| Crystal | Theory | Remark | Work of adhesion W_ad for rigid separation [J/m2] |
|---|---|---|---|
| crystalline Ti3Mg on amorphous HfO2 with 4.5 O/nm² between them | ML-r2SCAN | a learned potential made the glass | 3.7 |
| crystalline W3LuN4 electrode on a-SiO2 | ML-r2SCAN | a learned potential made the glass | 0.9 |
| largely disordered Tc3Zr on amorphous Al2O3 with 4.5 O/nm² between them | ML-r2SCAN | a learned potential made the glass | 3.1 |
| largely disordered Zn3Ir electrode on a-HfO2, with 4.5 interfacial O atoms per nm² | ML-r2SCAN | a learned potential made the glass | 3.1 |
| Os3Ta electrode on a-Al2O3, with 2 interfacial O atoms per nm² | ML-r2SCAN | a learned potential made the glass | 2.2 |
| crystalline BiTi electrode on a-ZrO2, with 2 interfacial O atoms per nm² | ML-r2SCAN | a learned potential made the glass | 2.7 |
| IrV on amorphous HfO2 | ML-r2SCAN | a learned potential made the glass | 3.2 |
| TcSi3 electrode on a-Al2O3 | ML-r2SCAN | a learned potential made the glass | 1.3 |